| Formula | Symmetry | Functional | DD-r²SCANH Eg(min. direct) − Eg(fundamental) [eV] |
|---|---|---|---|
| Ca5Zr4Se13 | Cmc21 | ML-DD-r2SCANH | 0.032 |
| K2Ag2GeS4 | #70 | ML-DD-r2SCANH with spin-orbit coupling | 0.010 |